Estimated by a model fitted to DFT

4H-SiC, F-F pair (F_C–F_C) by ML-estimated HSE06 (remark: shallow levels aren't counted) → transition level above valence band (+2/0) 2.15 eV
diamond cubic Si (Fd-3m), Ti-O pair (Ti_Si–O_i) by ML-HSE06 → binding energy (positive if they attract) (between neutral defects) 0.36 eV
monoclinic HfO2, C-H pair (C_Hf–H_i) by ML-predicted HSE06 (remark: shallow levels aren't counted) → transition level above valence band (+3/+2) 0.23 eV
theta-Al2O3 (C2/m), P on Al's site next to interstitial Mn by estimated HSE06 (remark: shallow levels aren't counted) → transition level above valence band (-1/-2) 6.01 eV
ZrO2 (P42/nmc), C migration by the interstitial mechanism, tetragonal, charge -2 by estimated HSE06 → migration barrier 1.62 eV
ordered zinc-blende Si0.5Ge0.5 (F-43m), Ru_i diffusion, charge state +2 by ML-estimated r2SCAN → migration barrier 1.26 eV
quartz (SiO2) (P3221), complex formed by a P-on-Si substitution and a vanadium interstitial by surrogate HSE06 → binding energy (positive if they attract) (between neutral defects) 2.54 eV
h-BN (P63/mmc), W-O pair (W_B–O_i) by ML-predicted HSE06 → binding energy (positive if they attract) (W_B(+1) + O_i(0) → W_B–O_i(+1)) 3 eV
HfZrO4 (Pc), Cd on Zr's site next to Zn on Zr's site, an ordered alloy by surrogate HSE06 (remark: shallow levels aren't counted) → transition level above valence band (-2/-3) 1.72 eV
α-GaN, Ca-Zr pair (Ca_Ga–Zr_Ga) by ML-HSE06 → binding energy (positive if they attract) (Ca_Ga(-1) + Zr_Ga(+1) → Ca_Ga–Zr_Ga(0)) 0.56 eV